Estimates for ideal, clean interfaces

La(0001) [P6₃/mmc]/Cu₃Ge(001) [Pmmn] stack / estimated r2SCAN+rVV10 / work of separation per unit area 2.6 J m⁻²
Pb(111) on ZnGa2O4(001) (spinel structure) / estimated r2SCAN+rVV10 (remark: this method failed a lab check: a work of adhesion's change between two substrates) / interface separation energy 0.8 J m⁻²
CaGeN₂(110) [I4̄2d]/CaWO₄(001) [I4₁/a] stack / estimated r2SCAN+rVV10 / work of separation per unit area 1.1 J m⁻²
RbBr(110) [Fm3̄m]/GaSb(110) [F4̄3m] stack / estimated r2SCAN+rVV10 / work of separation per unit area 0.2 J m⁻²
ZnV₂O₆(001) [C2/m]/Al₂O₃(0001) [R3̄c] stack / estimated r2SCAN+rVV10 / work of separation per unit area 1.2 J m⁻²
Pt(110) [Fm3̄m]/NbPd₃(112) [I4/mmm] stack / estimated r2SCAN+rVV10 / work of separation per unit area 4.4 J m⁻²
SrSn₂As₂(0001) [R3̄m]/Ag₅SbS₄(110) [Cmc2₁] stack / estimated r2SCAN+rVV10 (remark: this method failed a lab check: work of separation) / work of separation per unit area 0.4 J m⁻²
ScGe(001) [Cmcm]/Ru(101̄0) [P6₃/mmc] stack / estimated r2SCAN+rVV10 / work of separation per unit area 3.7 J m⁻²
ZrB₁₂(111) [Fm3̄m]/Ti₂AlN(0001) [P6₃/mmc] stack / estimated r2SCAN+rVV10 / work of separation per unit area 8.4 J m⁻²
Nb₅Se₄(100) [I4/m]/GeTe(112̄0) [R3m] stack / estimated r2SCAN+rVV10 (remark: this method failed a lab check: work of separation) / work of separation per unit area 0.3 J m⁻²
Ni(111) [Fm3̄m]/YH₂(111) [Fm3̄m] stack / estimated r2SCAN+rVV10 / work of separation per unit area 2.7 J m⁻²
Ca(111) [Fm3̄m]/Mo(111) [Im3̄m] stack / estimated r2SCAN+rVV10 / work of separation per unit area 2.4 J m⁻²
AuZn(100) [Pm3̄m]/NdS(100) [Fm3̄m] stack / estimated r2SCAN+rVV10 / work of separation per unit area 1.6 J m⁻²
La₂Sn₂O₇(100) [Fd3̄m]/SrMoO₄(001) [I4₁/a] stack / estimated r2SCAN+rVV10 / work of separation per unit area 1.2 J m⁻²
Y₂C(0001) [R3̄m]/IrO₂(110) [P4₂/mnm] stack / estimated r2SCAN+rVV10 / work of separation per unit area 5.3 J m⁻²
V(110) on Zr-ended SrZrO3(010) (orthorhombic perovskite structure) / estimated r2SCAN+rVV10 (remark: this method failed a lab check: a work of adhesion's change between two substrates) / interface separation energy 2.1 J m⁻²
Fm-3m Th(110) on Pm-3m PrCd(100) / estimated r2SCAN+rVV10 / work of separation per unit area 2 J m⁻²
Pm-3m CuAu3(100) on Pbam Ca2SnO4(010) / estimated r2SCAN+rVV10 (remark: this method failed a lab check: work of separation) / work of separation per unit area 1.5 J m⁻²
TaO₂(110) [P4₂/mnm]/ZrGeO₄(001) [I4₁/a] stack / estimated r2SCAN+rVV10 (remark: this method failed a lab check: work of separation) / work of separation per unit area 1.2 J m⁻²
TiSi(110) [Pnma]/YbHg(100) [Pm3̄m] stack / estimated r2SCAN+rVV10 / work of separation per unit area 2.2 J m⁻²
HfO₂(101) [P4₂/nmc]/Cu₃AsS₄(010) [Pmn2₁] stack / estimated r2SCAN+rVV10 / work of separation per unit area 0.8 J m⁻²
LaRh(111) [Cmcm]/Co₂FeGa(100) [Fm3̄m] stack / estimated r2SCAN+rVV10 / work of separation per unit area 3 J m⁻²
CaCl₂(100) [Pnnm]/LaSeF(101̄0) [P6₃/mmc] stack / estimated r2SCAN+rVV10 / work of separation per unit area 0.4 J m⁻²
P63/mmc Sr(0001) on Pmn21 Cu2ZnSiS4(010) / estimated r2SCAN+rVV10 (remark: this method failed a lab check: work of separation) / work of separation per unit area 0.9 J m⁻²
Ce(001) on N-ended TaN(10−12) (tungsten carbide structure) / estimated r2SCAN+rVV10 (remark: this method has passed no lab check, and failed one on pairs that react) / interface separation energy 3.9 J m⁻²
MoB₂(101̄4) [R3̄m]/MgTe(101̄0) [P6₃mc] stack / estimated r2SCAN+rVV10 (remark: this method failed a lab check: work of separation) / work of separation per unit area 1.3 J m⁻²
ScGe(010) [Cmcm]/Cu₂ZnSiS₄(010) [Pmn2₁] stack / estimated r2SCAN+rVV10 (remark: this method failed a lab check: work of separation) / work of separation per unit area 0.9 J m⁻²
Co(0001) deposited on orthorhombic perovskite-type NaTaO₃(001) / estimated r2SCAN+rVV10 (remark: this method failed a lab check: a work of adhesion's change between two substrates) / interface separation energy 1.3 J m⁻²
P4/mcc NbTe4(100) on Cmc21 Ag2GeS3(110) / estimated r2SCAN+rVV10 (remark: this method failed a lab check: work of separation) / work of separation per unit area 0.5 J m⁻²
I4/mmm In(110) on I4/mcm Nb5Si3(110) / estimated r2SCAN+rVV10 / work of separation per unit area 2.7 J m⁻²
Na₃Sb(0001) [P6₃/mmc]/ZnSe₂(100) [Pa3̄] stack / estimated r2SCAN+rVV10 / work of separation per unit area 0.5 J m⁻²
YAg(110) [Pm3̄m]/TaN(112̄0) [P6̄m2] stack / estimated r2SCAN+rVV10 / work of separation per unit area 3.8 J m⁻²